crystal & symmetry & functional & imaginary part of the interband dielectric function at 1.5 eV \\
\hline
MnDyC$_2$ & Pnma & ML-DFT (r2SCAN) & 17.9 \\
Ga$_3$NiHf$_3$Si$_2$ & P$\bar{6}$2m & ML-DFT (r2SCAN) & 26.4 \\
IrGaSn & I4/mmm & ML-DFT (r2SCAN) & 14.2 \\
Pt$_3$Sc$_3$Ge & Cmcm & ML-DFT (r2SCAN) & 22.7 \\